Predictions of a model fitted to DFT for real and hypothetical materials.

SbNS in P1, no. 1 by ML-r2SCAN+rVV10 -> second-order elastic constant C12 6 GPa
SrSe2InGe in F-43m, no. 216 by ML-r2SCAN -> second-order elastic constant C12 35 GPa
Ag2HfTe3 in C2/m, no. 12 by ML-r2SCAN+rVV10 shifted to the HSE06 gap -> 589 nm birefringence 0.59
Bi3Te4O10Br5 in C2/m, no. 12 by ML-r2SCAN+rVV10 -> predicted minimum vertical gap between the valence and conduction bands 2.79 eV
Ti12CoZn3 in Ima2 by ML-r2SCAN -> magnetic moment per atom 0.001 μB per atom
Sc4CoPt2 in R-3m, no. 166 by ML-r2SCAN -> Poisson ratio 0.304
ordered Zr0.5Ti0.5Au2 in P4/mmm, no. 123 by ML-r2SCAN -> ρλ product along the best axis 22.1 ×10⁻¹⁶ Ω m²
(100) Ni2SnO4 surface in Fd-3m, no. 227 by ML-r2SCAN+U -> direction-averaged surface stress (tensile positive) -0.08 N/m
Ti4Pd2GaC2 in P6_3/mmc, no. 194 by ML-r2SCAN -> D(EF) 0.61 per eV per atom
ZnNiAu2F11 in I4mm, no. 107 by ML-r2SCAN+U+rVV10 -> K/G 2.66
PbGaTaO5 in C2/c, no. 15 by ML-r2SCAN + SOC -> spin-splitting strength α in the conduction band 0.0000 eV Å
NbAg2Ge2 in I4/mmm, no. 139 by ML-r2SCAN -> ħω of the lowest plasmon 15.2 eV
KLuH2As2O8 in C2/c, no. 15, temperature: 300 K by ML-r2SCAN -> wavenumber below which vibrational modes carry 90% of the heat current 231 cm⁻¹
GaSiMoO6 in P4_2nm, no. 102 by ML-r2SCAN+U and HSE06 -> ionic dielectric constant ε_ion 19.1
RhBaCa2 in Pmc2_1, no. 26 by ML-r2SCAN -> ε″ (interband, 5 eV) 2.59
Ag2CuPdF6 in P2_1/c, no. 14 by ML-r2SCAN shifted to the HSE06 gap -> n(589 nm) 1.89